## orthorhombic Ru2Si (001)/orthorhombic ZnGeN2 (100), fit 2
ML-r2SCAN+rVV10 results
remark: this method failed a lab check
ideal work of separation (W_sep): 2.6 J/m^2